Machine-learning estimates, not calculations

{"formula": "V2AlC(10-10) deposited on Cr3Si(100)", "xc": "surrogate r2SCAN+rVV10", "interfacial work of separation [J m-2]": 3.12}
{"formula": "P42/mnm MoO2(001) on Pm-3m CoAl(111)", "xc": "surrogate r2SCAN+rVV10", "interfacial work of separation [J m-2]": 2.85}